Properties predicted by machine learning for possibly hypothetical materials (not simulated directly).

TlAgTeO3 (space group Iba2) (at 300 K) was studied in ML-r²SCAN, where its isotopically pure lattice thermal conductivity equals 0.56 W/(m K).
amorphous calcium-magnesium-titanium-silicon (63 at.% Ca, 16 at.% Mg, 12 at.% Ti and 9 at.% Si) was studied in ML-r²SCAN (remark: a learned potential made the glass), where its density equals 2.05 g/cm³.
Within ML-r²SCAN+rVV10 with HSE06 band edges, Fm-3m Au(100) on R-3c ZnCO3(10-14) (remark: this method failed a lab check) is found to have an electron barrier of 2.72 eV.
Within ML-r²SCAN with HSE06 band edges, a Cl substitutional on O in Cu2Ti2O5 (space group #8) (under the most favorable growth conditions for the defect) (remark: further charges may be stable) is found to have a formation energy with Fermi level in mid gap of 1.80 eV.
the Nb2AlC(0001)/molybdenum trioxide (100) interface was studied in ML-r²SCAN+rVV10 (remark: this method failed a lab check), where its work of separation equals 3.67 J/m².
Within ML-r²SCAN+rVV10, CsLiReI6 (space group #14) (absolute temperature 300 K) is found to have an isotopically pure lattice thermal conductivity of 0.293 W/(m K).
Within ML-r²SCAN+rVV10 with HSE06 band edges, a rubidium chloride (110)/ceria(110) junction is found to have a valence offset (film less substrate) of -0.70 eV.
Within ML-HSE06 + spin-orbit coupling, the cadmium selenide/MgS0.4375Te0.5625 heterojunction, (001) orientation, at the in-plane lattice constant of ZnTe (remark: this method failed a lab check) is found to have a hole barrier from the first layer into the second of -0.06 eV.